Crystal, Symmetry, Case, Method, Remark, Result
CaB4O7, Pmn21, "Dy on Ca's site, in the growth that favours it most", ML-r²SCAN with HSE06 band edges, further charges may be stable, formation energy with Fermi level in mid gap 0.84 eV
Mg2Er/beryllium telluride (001) stack, -, -, ML-r²SCAN with HSE06 band edges, this method failed a lab check; 4f levels left out, electron barrier 1.20 eV